# Output of a DFT surrogate for possibly hypothetical materials (not simulated directly)

formula & space group & case & functional & surface formation energy [J m-2] \\
\hline
trigonal CaZn$_{2}$O$_{3}$(11-21) surface & P3m1 & - & ML-r2SCAN meta-GGA & 0.96 \\
BaW3O10 & P21/c & (10-1) surface & ML-r2SCAN+rVV10 & 0.68 \\
hexagonal Hf$_{3}$As(11-20) surface & P6$_{3}$cm & - & ML-r2SCAN meta-GGA & 1.84 \\
cubic SrZrO$_{3}$(100) surface & Pm-3m & - & ML-r2SCAN meta-GGA & 1.16 \\
TaPt & Pmmn & (112) surface & ML-r2SCAN meta-GGA & 2.36 \\
Ti5Al2O3 & R-3m & (0001) surface & ML-r2SCAN meta-GGA & 1.77 \\
MgZrInAl & Pmmm & (011) surface & ML-r2SCAN meta-GGA & 1.34 \\
rhombohedral Hg$_{2}$TlAs$_{2}$(0001) surface & R-3m & - & ML-r2SCAN meta-GGA & 0.23 \\
tetragonal BaIrO$_{3}$(113) surface & P-4m2 & - & ML-r2SCAN meta-GGA & 0.92 \\
Ba2FeCrO5 & Pmc21 & (010) surface & ML-r2SCAN+U & 0.98 \\
orthorhombic CsSnGe(100) surface & Imm2 & - & ML-r2SCAN meta-GGA & 0.21 \\
Si & I41/amd & (110) surface & ML-r2SCAN meta-GGA & 1.34 \\
TcCu8 & I4/mmm & (103) surface & ML-r2SCAN meta-GGA & 1.77 \\
monoclinic PrSc$_{11}$In$_{12}$N$_{24}$(10-1) surface & Pm & - & ML-r2SCAN meta-GGA & 1.37 \\
monoclinic GeCu$_{2}$Te$_{4}$(110) surface & C2/m & - & ML-r2SCAN+rVV10 & 0.33 \\
Cs2SbFCl5 & I41/amd & (111) surface & ML-r2SCAN meta-GGA & 0.08 \\
monoclinic Nb$_{2}$Au$_{2}$Be$_{7}$Ba$_{5}$S$_{4}$(001) surface & Pm & - & ML-r2SCAN meta-GGA & 0.46 \\
tetragonal Sr$_{2}$LaTe$_{3}$(116) surface & I4/mmm & - & ML-r2SCAN meta-GGA & 0.41 \\
monoclinic Ba$_{2}$SnTe$_{3}$(100) surface & C2/c & - & ML-r2SCAN meta-GGA & 0.26 \\
Mg6Mn12Tc8Rh9 & I-43d & (100) surface & ML-r2SCAN meta-GGA & 1.99 \\
orthorhombic Er$_{3}$Cu$_{2}$Ga$_{3}$(310) surface & Cmcm & - & ML-r2SCAN meta-GGA & 1.32 \\
triclinic Ac$_{8}$YCr$_{7}$O$_{24}$(02-3) surface & P-1 & - & ML-r2SCAN+U & 1.44 \\
trigonal Ba$_{9}$Ga$_{2}$O$_{12}$(01-12) surface & P-3m1 & - & ML-r2SCAN meta-GGA & 0.66 \\
orthorhombic Rb$_{2}$Co$_{3}$Te$_{4}$(110) surface & Ibam & - & ML-r2SCAN meta-GGA & 0.25 \\